Estimates, from a fitted model

# ML-estimated Debye temperature [K]; ML-estimated total thermal conductivity [W/(m K)]
AgTe₂: 167 6.6
Ca₀.₆₇Sr₀.₃₃Pd₃P: 232 15.6
Al2FeTe2: 224 2.78
Co0.8Fe0.2: 433 96
PtMn₃Si: 378 7.7
Rb0.0475Cs0.9025Ni1.86Se2: 156 3.21
Mo4.09Re0.91Si3: 443 13.6
Mo₁₇Yb₁₀: 238 18.1
Si₁₂Pt₄Sc: 351 7.9
MoTaS: 299 7.0
In₀.₅₆Ga₀.₄₄: 159 51
Ga₈Al₄Ca₃: 312 26.6
Mn₂.₈₂Fe₀.₁₈Sn: 299 2.75
TmV2BO8 (I41/amd): 471 6.0
Li₂H₆Co₃Se₃O₁₆: 378 1.73
Mn₂Zr₄O: 307 3.52
PdDySe: 218 9.9
BSnAsSe₄: 171 1.12
Mn0.65Ge1.07Bi1.9502In0.0398Te5: 159 0.79
SnTaAs (#129): 294 9.2
Ni₂LuSi₂ (#139): 382 34.1
SiMg₃: 444 24.3
NaC₅O₅N₂H₅: 328 2.29
SrAs₃S₅: 233 1.11
Ho₀.₀₅La₀.₉₅Ni₃: 280 6.1
Sc₃Re₂Si₂.₈₈B₀.₁₂: 397 5.9
TlMn₂Se₂: 164 1.23
FeYLiS₃: 316 1.71
Co₂Ba₃O₆ (#167): 302 1.59
Ni1.7Rh0.3MnGe: 320 12.4
Sr₂CuTe₀.₅₇W₀.₄₃O₆: 397 2.16
WSe₁.₇₂Te₀.₂₈ (#187): 224 16.2